Rough figures, taken from calculations and perturbed at random

* zinc-blende ZnSe, mobile interstitial As carrying total charge +1: approximate r2SCAN energy barrier for diffusion (excluding formation) (in all three dimensions) 0.83 eV
* Y3Al5O12 [Ia-3d], 0 state of the S_O–V_O complex, garnet: approximate r2SCAN (remark: At the highest saddle the closed shell isn't the lowest electronic state) migration barrier (along [1 -1 -1]) 3.9 eV
* Ti [P63/mmc], Ta_Ti with a neighbouring V_Ti, hcp: approximate r2SCAN long-range migration barrier (in all three dimensions) 0.75 eV
* Al2O3 [R-3c], interstitial S in charge state -2, corundum: approximate r2SCAN activation energy for migration (in all three dimensions) 2.16 eV
* ZnTe, P substituting Te and migrating via a Te vacancy [-1], zinc-blende: approximate r2SCAN migration barrier (in all three dimensions) 2.61 eV
* GeO2 [P3121], Ta in interstitial configuration, q = +5, α-quartz: approximate r2SCAN (remark: r2SCAN's barrier changed by +0.38 eV from the smaller supercell to the larger, so it may not be converged in the cell's size) diffusion barrier (in all three dimensions) 1.96 eV
* GaP [F-43m], Ge migration by the interstitial mechanism, zinc-blende, charge +2: approximate r2SCAN energy barrier for diffusion (excluding formation) (in all three dimensions) 1.46 eV
* ZrO2 [P21/c], Si interstitial [+4], monoclinic: approximate HSE06 migration barrier (within the (1 0 0) plane) 2.43 eV
* InP, Cu on interstitial sites in charge state +1, zinc-blende: approximate r2SCAN migration enthalpy (in all three dimensions) 1.26 eV
* SiO2, interstitial As atoms with charge -1, α-quartz: approximate r2SCAN migration barrier (along [0 0 1]) 0.63 eV
* In2O3, mobile interstitial Cr in charge state +3, bixbyite, unpaired electrons: 3: approximate HSE06 (remark: r2SCAN's barrier changed by -0.30 eV from the smaller supercell to the larger, so it may not be converged in the cell's size) migration barrier (in all three dimensions) 1.48 eV
* GaN [P63mc], Zn_int^+2, wurtzite: approximate r2SCAN rate-limiting migration barrier (within the (0 0 1) plane) 1.11 eV